Approximate values from a learned model (not simulated directly)

Within ML-r2SCAN+rVV10, monoclinic Ag$_2$ZrTe$_3$ (space group P2$_1$/m, monoclinic) is found to have an estimated E$_{gap}$ of 0.24 eV.